tetragonal LaSeF (lanthanum fluoroselenide) (space group P4/nmm) by ML-DFT (r2SCAN) -> density 6.30 g/cm³